Machine-learning estimates.

With ML-HSE06 + spin-orbit coupling, we obtain for AlSb/Al0.6875Ga0.3125Sb on AlSb(001) (remark: this method failed a lab check) a hole barrier from AlSb into Al$_{0.6875}$Ga$_{0.3125}$Sb of -0.16 eV.

With ML-HSE06 + spin-orbit coupling, we obtain for the InAlN (In fraction 0.3125)/AlN heterojunction, coherently strained to (0001)-oriented GaN (remark: this method failed a lab check) a hole barrier from In$_{0.3125}$Al$_{0.6875}$N into AlN of 0.51 eV.

Calculations on the InAlAs (In fraction 0.0625)/InAlAs (In fraction 0.8125) heterojunction, coherently strained to (001)-oriented InP with ML-HSE06 + spin-orbit coupling (remark: this method failed a lab check) yield a hole barrier from In$_{0.0625}$Al$_{0.9375}$As into In$_{0.8125}$Al$_{0.1875}$As of -0.34 eV.

Calculations on the ZnCdSe (Zn fraction 0.1875)/Zn$_{0.4375}$Cd$_{0.5625}$S$_{0.6875}$Se$_{0.3125}$ heterojunction, coherently strained to (001)-oriented InP with ML-HSE06 + spin-orbit coupling (remark: this method failed a lab check) yield a hole barrier from Zn$_{0.1875}$Cd$_{0.8125}$Se into Zn$_{0.4375}$Cd$_{0.5625}$S$_{0.6875}$Se$_{0.3125}$ of 0.31 eV.

Calculations on the AlGaSb (Al fraction 0.9375)/InAlAs (In fraction 0.5625) heterojunction, coherently strained to (110)-oriented InAs$_{0.875}$P$_{0.125}$ with ML-HSE06 + spin-orbit coupling (remark: this method failed a lab check) yield a hole barrier from Al$_{0.9375}$Ga$_{0.0625}$Sb into In$_{0.5625}$Al$_{0.4375}$As of 0.49 eV.

With ML-HSE06 + spin-orbit coupling, we obtain for the In$_{0.1875}$Al$_{0.8125}$As$_{0.125}$P$_{0.875}$/In$_{0.125}$Ga$_{0.875}$As$_{0.5}$P$_{0.5}$ heterojunction, coherently strained to (001)-oriented In$_{0.5}$Ga$_{0.5}$P (remark: this method failed a lab check) a hole barrier from In$_{0.1875}$Al$_{0.8125}$As$_{0.125}$P$_{0.875}$ into In$_{0.125}$Ga$_{0.875}$As$_{0.5}$P$_{0.5}$ of -0.60 eV.

Calculations on the In$_{0.1875}$Ga$_{0.8125}$P$_{0.1875}$Sb$_{0.8125}$/GaSb heterojunction, coherently strained to (001)-oriented GaAs with ML-HSE06 + spin-orbit coupling (remark: this method failed a lab check) yield a hole barrier from In$_{0.1875}$Ga$_{0.8125}$P$_{0.1875}$Sb$_{0.8125}$ into GaSb of -0.14 eV.

Calculations on GaAs/In0.875Ga0.125P on GaAs(110) with ML-HSE06 + spin-orbit coupling (remark: this method failed a lab check) yield a hole barrier from GaAs into In$_{0.875}$Ga$_{0.125}$P of 0.27 eV.